{"formula": "In3GaSb4(010)", "sg": "Pmn21", "xc": "ML-r²SCAN+rVV10", "VBM depth below vacuum [eV]": 4.6}
{"formula": "glassy HfBOx (Hf:B = 69:31)", "xc": "ML-r²SCAN+rVV10", "remark": "a learned potential made the glass", "energy of formation ΔEf [eV per atom]": -3.4}
{"formula": "C10H13O11Pr", "sg": "P-1", "xc": "ML-r²SCAN+rVV10", "ΔHf [eV per atom]": -1.0}
{"formula": "TlInSnI6", "sg": "P312", "xc": "ML-r²SCAN+rVV10", "conduction-band effective mass [m_e]": 0.7}
{"formula": "CrAsS3(100)", "sg": "Pnma", "xc": "ML-r²SCAN+rVV10", "VBM depth below vacuum [eV]": 5.6}
{"formula": "Nb (110) [Im-3m]/AgGaSe2 (101) [I-42d] interface", "xc": "ML-r²SCAN+rVV10 with HSE06 band edges", "remark": "this method failed a lab check", "electron injection barrier [eV]": 0.3}
{"formula": "HgZn2O3", "sg": "C2/m", "xc": "ML-HSE06", "predicted band gap Eg [eV]": 1.9}
{"formula": "TaLi2O3(110)", "sg": "Fddd", "xc": "ML-r2SCAN", "VBM depth below vacuum [eV]": 2.7}
{"formula": "Al3Sc(111) on BeO(11−20) (wurtzite structure)", "xc": "ML-r²SCAN+rVV10", "remark": "this method failed a lab check", "ideal work of separation [J m-2]": 0.5}
{"formula": "Zr", "sg": "P6/mmm", "case": "O as a dilute alloying solute", "xc": "ML-r2SCAN", "heat of solution with respect to the pure elemental solute [eV]": -3.7}
{"formula": "crystalline Ta3Be–a-SiO2 interface", "xc": "ML-r2SCAN", "remark": "a learned potential made the glass", "unrelaxed work of separation [J m-2]": 2.8}
{"formula": "Pd4RhMg5", "sg": "P4/mmm", "xc": "ML-r2SCAN", "plasma energy [eV]": 5.4}
{"formula": "OsNaPS4", "sg": "I4/mcm", "xc": "ML-r2SCAN", "rigidity modulus [GPa]": 18}
{"formula": "TaScBa2O6", "sg": "Fm-3m", "case": "at 300 K", "xc": "ML-r2SCAN", "lattice contribution to thermal conductivity in the isotopically pure limit [W/(m K)]": 8}
{"formula": "ZnS (110) [F-43m]/MgSe (100) [Fm-3m] interface", "xc": "ML-r²SCAN+rVV10", "remark": "this method failed a lab check", "ideal work of separation [J m-2]": 0.5}
{"formula": "OsB2 on 6H-SiC(000-1)", "xc": "ML-r2SCAN", "interfacial energy per unit area (γ_int) [J m-2]": 1.9}
{"formula": "S8H9CuF8As4Sb", "sg": "P4/nmm", "xc": "ML-r²SCAN+rVV10", "rigidity modulus [GPa]": 10}
{"formula": "LaSeF (0001) [P63/mmc]/LaP (100) [Fm-3m] interface", "xc": "ML-r²SCAN+rVV10", "remark": "this method failed a lab check", "ideal work of separation [J m-2]": 0.9}
{"formula": "C8H10N4Se2", "sg": "C2/c", "xc": "ML-r²SCAN+rVV10", "predicted band gap Eg [eV]": 2.7}
{"formula": "Rb2AgVTeO3", "sg": "Cc", "case": "neutral Ag vacancy, Ag-rich", "xc": "ML-r²SCAN+rVV10", "defect formation energy [eV]": 0.9}
{"formula": "ZnTe (100) [F-43m]/Ba2TiO4 (001) [P21/c] interface", "xc": "ML-r²SCAN+rVV10 with HSE06 band edges", "valence-band edge of the film above that of the substrate [eV]": 2.5}
{"formula": "Ni", "sg": "Fm-3m", "case": "Hf as a dilute alloying solute", "xc": "ML-r2SCAN", "heat of solution with respect to the pure elemental solute [eV]": -1.0}
{"formula": "Ta2O5", "sg": "Pmmn", "xc": "ML-r2SCAN", "clamped-ion permittivity ε∞ computed with the r2SCAN functional": 4.7}
{"formula": "ThAgPO", "sg": "R-3m", "case": "O vacancy", "xc": "ML-DD-RSH-CAM", "remark": "further charges may be stable", "(0/-) CTL above the VBM [eV]": 1.3}
{"formula": "Cu2GeTe3 (121) [Imm2]/ThSe2 (001) [Pnma] interface, lattice match 2", "xc": "ML-r²SCAN+rVV10 with HSE06 band edges", "remark": "this method failed a lab check", "electron injection barrier [eV]": 0.5}
{"formula": "YAg/Ga2AsSb (001) Schottky junction", "xc": "ML-r²SCAN with HSE06 band edges", "remark": "this method failed a lab check", "electron injection barrier [eV]": -0.2}
{"formula": "P212121 Ag2SiO3(001) on I-42d CuInSe2(110)", "xc": "ML-r²SCAN+rVV10 with HSE06 band edges", "valence-band edge of the film above that of the substrate [eV]": -0.9}
{"formula": "Ni2Cd2Mg3La3", "sg": "P-3m1", "xc": "ML-r2SCAN", "intrinsic resistivity at 300 K [μΩ cm]": 72}
{"formula": "NbB/α-Ga2O3 (0001) Schottky junction", "xc": "ML-r²SCAN with HSE06 band edges", "remark": "this method failed a lab check", "electron injection barrier [eV]": 0.3}
{"formula": "InO2H", "sg": "Pmn21", "xc": "ML-r²SCAN+rVV10", "rigidity modulus [GPa]": 67}
{"formula": "TiBa3S5", "sg": "I4/mcm", "case": "La-for-Ba substitution (LaBa), in the growth that favours it most", "xc": "ML-r²SCAN+rVV10 with HSE06 band edges", "remark": "further charges may be stable", "formation energy with the Fermi level at midgap [eV]": -0.3}
{"formula": "Ni2B/CdSe (000-1) Schottky junction", "xc": "ML-r²SCAN with HSE06 band edges", "remark": "this method failed a lab check", "electron injection barrier [eV]": 0.1}